crystalline TiAlN2 on top of a-Al2O3
functional: ML-r²SCAN
remark: a learned potential made the glass
work per unit area to separate the interface without relaxation: 1.66 J m-2

SiO2/HfO2 (amorphous, oxide dipole layer with Be/Sr = 75/25)
functional: ML-r²SCAN
remark: a learned potential made the glass; this method failed a lab check; the HfO2 is largely crystalline
threshold voltage shift: -0.315 V

V3B4(001)/SnSb2Te4(0001)
functional: ML-r²SCAN+rVV10
remark: this method failed a lab check
work of separation per unit area: 2.25 J m-2

As impurity in Cu at T = 750 K
functional: ML-r²SCAN
free energy of solute segregation to grain boundaries: -0.59 eV